tetragonal TaO$_{2}$ (100) with an orthorhombic LaAsTe (001) overlayer
functional: ML-r2SCAN+rVV10
remark: this method failed a lab check
work of separation: 1.0 J/m²

cubic GaP (110) with a full-Heusler Co$_{2}$MnGe (111) overlayer, coincidence cell 2
functional: ML-r2SCAN+rVV10
remark: this method failed a lab check
work of separation: 3.0 J/m²

cubic CdS (110) with a cubic ZrRu (100) overlayer
functional: ML-r2SCAN+rVV10
remark: this method failed a lab check
work of separation: 2.5 J/m²

rhombohedral Ga$_{2}$O$_{3}$ (10$\bar{1}$1) with a tetragonal InGaAs$_{2}$ (100) [zincblende (110)] overlayer
functional: ML-r2SCAN+rVV10
remark: this method failed a lab check
work of separation: 1.0 J/m²

Fd-3m C(110) on I41/amd TbPO4(110)
functional: ML-r2SCAN+rVV10
remark: this method failed a lab check
work of separation: 0.8 J/m²

cubic GaN (100) with a tetragonal ThOTe (001) overlayer
functional: ML-r2SCAN+rVV10
remark: this method failed a lab check
work of separation: 1.5 J/m²

orthorhombic BiVO$_{4}$ (010) with a tetragonal Nb$_{4}$O$_{5}$ (100) overlayer
functional: ML-r2SCAN+rVV10
remark: this method failed a lab check
work of separation: 2.5 J/m²

hexagonal MoSe$_{2}$ (0001) with a B2 TmTl (110) overlayer
functional: ML-r2SCAN+rVV10
remark: this method failed a lab check
work of separation: 0.8 J/m²

corundum-type Mg$_{4}$Nb$_{2}$O$_{9}$ (0001) with a tetragonal CuMnAs (100) overlayer
functional: ML-r2SCAN+rVV10
remark: this method failed a lab check
work of separation: 0.9 J/m²

tetragonal MnIr (110) with a hexagonal LiO (10$\bar{1}$2) overlayer
functional: ML-r2SCAN+rVV10
remark: this method failed a lab check
work of separation: 4.3 J/m²

tetragonal Ba$_{2}$ZrO$_{4}$ (001) with a rhombohedral MoS$_{2}$ (0001) overlayer
functional: ML-r2SCAN+rVV10
remark: this method failed a lab check
work of separation: 0.4 J/m²

cubic ScN (100) with a cubic V$_{3}$Sn (110) overlayer
functional: ML-r2SCAN+rVV10
remark: this method failed a lab check
work of separation: 3.0 J/m²

P-6m2 WC(10-10) on Fm-3m PbTe(100)
functional: ML-r2SCAN+rVV10
remark: this method failed a lab check
work of separation: 1.0 J/m²

cubic MgS (100) with a body-centered cubic K (110) overlayer, coincidence cell 2
functional: ML-r2SCAN+rVV10
remark: this method failed a lab check
work of separation: 0.2 J/m²

P42/mnm MoO2(101) on P2/c MgWO4(010)
functional: ML-r2SCAN+rVV10
remark: this method failed a lab check
work of separation: 1.5 J/m²

trigonal Sm$_{2}$O$_{2}$S (0001) with a CaCu5-type ThIr$_{5}$ (10$\bar{1}$0) overlayer
functional: ML-r2SCAN+rVV10
remark: this method failed a lab check
work of separation: 1.7 J/m²

hexagonal YCuO$_{2}$ (11$\bar{2}$2) with a cubic HfPdSn (100) overlayer
functional: ML-r2SCAN+rVV10
remark: this method failed a lab check
work of separation: 2.0 J/m²

rhombohedral RbTbS$_{2}$ (10$\bar{1}$1) with an orthorhombic CaZrO$_{3}$ (001) overlayer
functional: ML-r2SCAN+rVV10
remark: this method failed a lab check
work of separation: 0.7 J/m²

tetragonal AgLaOS (001) with a face-centered cubic Al (100) overlayer, coincidence cell 4
functional: ML-r2SCAN+rVV10
remark: this method failed a lab check
work of separation: 1.6 J/m²

tetragonal AlGaAs$_{2}$ (100) [zincblende (110)] with an orthorhombic In$_{4}$Se$_{3}$ (100) overlayer
functional: ML-r2SCAN+rVV10
remark: this method failed a lab check
work of separation: 0.8 J/m²

monoclinic TiS$_{3}$ (001) with an orthorhombic CaSnO$_{3}$ (001) overlayer
functional: ML-r2SCAN+rVV10
remark: this method failed a lab check
work of separation: 0.4 J/m²

Pa-3 PdAs2(100) on Fd-3m Si(100)
functional: ML-r2SCAN+rVV10
remark: this method failed a lab check
work of separation: 2.0 J/m²

chalcopyrite-type CuPN$_{2}$ (101) with a cubic Li$_{2}$AgSb (110) overlayer
functional: ML-r2SCAN+rVV10
remark: this method failed a lab check
work of separation: 1.9 J/m²

scheelite-type CaWO$_{4}$ (101) with a cementite-type Cr$_{3}$C (010) overlayer
functional: ML-r2SCAN+rVV10
remark: this method failed a lab check
work of separation: 1.7 J/m²